Estimates only: a machine-learned model predicted what each named method would give, and no value below is a calculation or measurement. Some random noise has been added.

The ML-predicted r2SCAN value of the relaxed work of separation (impurity left on the energetically preferred surface) for a film of W(110) on rock salt-type HfN(110) with a sheet density of 2.3e14 Cr atoms per cm² at the interface (remark: not checked against measurements) is 4.38 J/m2.
If ML-predicted r2SCAN+rVV10 is used for Cu3Au(111) in contact with VB(101) (CrB structure) across an interface containing Cr at 3.0 atoms per nm² (remark: this method has passed no lab check, and failed one on pairs that react), the resulting interfacial work of separation (both surfaces relaxed, impurity retained by the one that binds it more strongly) is 3.8 J/m2.
With the ML-predicted r2SCAN functional, the relaxed work of separation for an overlayer of Al3Sc(111) on rutile-type IrO2(110) with an amount of Mn equivalent to 0.88 ML at the buried interface (remark: not checked against measurements) works out to 3.5 J/m2.
Next is the Pd(111)-on-PdCoO2(01-12) (delafossite structure) interface carrying 2.9 S atoms per square nanometre (remark: not checked against measurements), where ML-predicted r2SCAN puts the relaxed separation work (lower of the values for leaving the impurity on the film or on the substrate) at 1.02 J/m².
For a layer of Pt(111) on a substrate of HfO2(101) (tetragonal zirconia structure) with H impurities at 1.1e15 cm⁻² sandwiched between them (remark: this method failed a lab check: a work of adhesion's change between two substrates), ML-predicted r2SCAN+rVV10 gives the relaxed separation work (lower of the values for leaving the impurity on the film or on the substrate) as 0.4 J/m2.
The work of separation (relaxed, with the impurity staying on whichever surface gives the lower energy) for W(110) deposited over 13.0 atoms/nm² of P on niobium monoxide-type NbO(110) (remark: not checked against measurements), according to ML-predicted r2SCAN, is 2.32 J/m².
For the relaxed film-substrate work of separation of an overlayer of Ag(001) on ζ-Fe2N-type W2C(111) with 8.2 atoms of Cl per square nanometre at the buried interface (remark: this method has passed no lab check, and failed one on pairs that react), ML-predicted r2SCAN+rVV10 yields about 0.8 J/m2.
With exchange and correlation described by ML-predicted r2SCAN, the work of separation for the W(110)/YAlO3(010) (orthorhombic perovskite structure) interface with 2.7 atoms/nm² of O (remark: not checked against measurements) is about 2.13 J/m2.
Question: For Pd(001)/M′-fergusonite-type YTaO4(010) with a sheet density of 1.3e15 Cl atoms per cm² between film and substrate (remark: not checked against measurements), what is the work of separation after relaxation in ML-predicted r2SCAN? Answer: 0.1 J/m2.
Going by ML-predicted r2SCAN+rVV10, the interfacial work of separation for a layer of Bi(0001) on a substrate of HfO2(110) (polar orthorhombic hafnia structure) with 2.7e14 atoms/cm² of B sandwiched between them (remark: this method failed a lab check: a work of adhesion's change between two substrates) should be about 0.6 J/m2.
As for ReB2(10-10) (rhenium diboride structure) covered first with Cl at an areal density of 6.2 nm^-2 and then with Au(001) (remark: not checked against measurements), the relaxed work of separation (impurity left on the energetically preferred surface) with ML-predicted r2SCAN comes out at 0.0 J/m².
The ML-predicted r2SCAN data give the film-substrate work of separation (including relaxation, with the impurity remaining on the surface where it is more stable) for Rh(111) on Ti-ended Ti3SiC2(0001) (312 MAX structure) with H impurities at 1.8e14 cm⁻² where the two meet (remark: not checked against measurements) as 5.3 J/m².
At the ML-predicted r2SCAN level, the work of separation (relaxed separated slabs minus the joined interface, per unit area, with the impurity on its preferred side) for ZrN(001) (rock salt structure) covered first with 8.6 atoms/nm² of Zr and then with Ta(110) (remark: not checked against measurements) is about 2.44 J/m².
Our ML-predicted r2SCAN estimate of the impurity-modified work of separation for a film of Sn(100) on fluorite-type CaF2(111) with S at an areal density of 11.4 nm^-2 at the interface (remark: not checked against measurements) is about 0.06 J/m2.
Checked the ML-predicted r2SCAN relaxed separation work (lower of the values for leaving the impurity on the film or on the substrate) for Cu(111)/B-ended rhenium diboride-type ReB2(0001) with Ti at 0.44 monolayer coverage between film and substrate (remark: not checked against measurements) and got about 2.62 J/m2.
